A fitted model's guesses for real and hypothetical materials (not calculations)

A Va_I^{0} center in orthorhombic Au1 I3 Rb4 in Cmmm, orthorhombic (I-rich regime) was studied in ML-r2SCANh, where its E_f equals 3.75 eV. Within ML-r2SCAN, a Va_Ti^{0} center in cubic N8 Ti7 Y1 in Fm-3m, cubic (Ti-rich regime) is found to have an E_f of 2.57 eV.